# Predictions of a model fitted to DFT for materials that may not exist (not calculations)

ML-r2SCAN+rVV10 with HSE06 band edges run on NiSi(001)/Ca₄As₂O(001) (remark: this method failed a lab check) finished: Φ_Bn = 0.62 eV
ML-r2SCAN+rVV10 with HSE06 band edges run on Cu₂SnTe₃(101)/cubic C(100) (remark: this method failed a lab check) finished: Φ_Bn = 4.21 eV
ML-r2SCAN+rVV10 with HSE06 band edges run on bcc W(110)/Bi₂Te₃(0001) (remark: this method failed a lab check) finished: Φ_Bn = -0.64 eV
ML-r2SCAN+rVV10 with HSE06 band edges run on Fm-3m TiN(100) on F-43m BAs(110) (remark: this method failed a lab check) finished: Φ_Bn = 1.34 eV
ML-r2SCAN+rVV10 with HSE06 band edges run on P63/mmc C(0001) on P-421m BaSe3(100) (remark: this method failed a lab check) finished: Φ_Bn = 0.45 eV
ML-r2SCAN+rVV10 with HSE06 band edges run on Pt(100)/SiS₂(010) (remark: this method failed a lab check) finished: Φ_Bn = 2.04 eV
ML-r2SCAN+rVV10 with HSE06 band edges run on ScSb(100)/KNbO₃(100) (remark: this method failed a lab check) finished: Φ_Bn = -0.01 eV
ML-r2SCAN+rVV10 with HSE06 band edges run on P41212 Ti5Si4(001) on Fm-3m NaCl(110), fit 2 (remark: this method failed a lab check) finished: Φ_Bn = 1.59 eV
ML-r2SCAN+rVV10 with HSE06 band edges run on TiW(100) [bcc (100)]/Cu₂GeS₃(010) (remark: this method failed a lab check) finished: Φ_Bn = 0.44 eV
ML-r2SCAN+rVV10 with HSE06 band edges run on P63/mmc Tl(10-10) on R-3m B6P(0001) (remark: this method failed a lab check) finished: Φ_Bn = 1.25 eV
ML-r2SCAN+rVV10 with HSE06 band edges run on P4/mmm FePt(001) on Pca21 Bi2MoO6(110) (remark: this method failed a lab check) finished: Φ_Bn = 0.20 eV
ML-r2SCAN+rVV10 with HSE06 band edges run on FeB(110)/NaBr(100) (remark: this method failed a lab check) finished: Φ_Bn = 2.48 eV
ML-r2SCAN+rVV10 with HSE06 band edges run on Fm-3m Pb(111) on P4/nmm WO3(001) (remark: this method failed a lab check) finished: Φ_Bn = -0.53 eV
ML-r2SCAN+rVV10 with HSE06 band edges run on MnAl(001)/HfS₂(0001) (remark: this method failed a lab check) finished: Φ_Bn = 0.21 eV
ML-r2SCAN+rVV10 with HSE06 band edges run on I4/mmm La2BiO2(101) on I41/amd ThCl4(101) (remark: this method failed a lab check) finished: Φ_Bn = 0.50 eV
ML-r2SCAN+rVV10 with HSE06 band edges run on TiC(100)/cubic ZrO₂(110) (remark: this method failed a lab check) finished: Φ_Bn = 1.89 eV